None of the values below was calculated or measured; each is a machine-learned estimate of what the named method would yield. Some random noise has been added.

The surrogate r2SCAN value of the interface segregation energy (lowest-energy interface site minus semiconductor bulk site) for the Er/Si(001) heterointerface hosting a single N atom replacing Si (remark: an idealized interface) is -3.20 eV.
Going by surrogate r2SCAN, the dopant segregation energy (best interface site relative to the semiconductor interior, negative if the interface is preferred) for Ge at a site normally held by Si at the amorphous Sc0.6La0.4O1.5/Si(001) interface (remark: an idealized interface; a learned potential made the glass) should be 0.0 eV.
Next is Bi substituting for Si at the buried interface of CaGe-covered Si(001) (remark: an idealized interface), where surrogate r2SCAN puts the energy of segregation (dopant at the optimal interface site minus dopant in the semiconductor) at -1.8 eV.
The interface segregation energy (referenced to the dopant inside the semiconductor, negative if the best interface site attracts it) obtained with surrogate r2SCAN for interstitial F at the junction of YGe and Si(110) (remark: an idealized interface) is -2.9 eV.
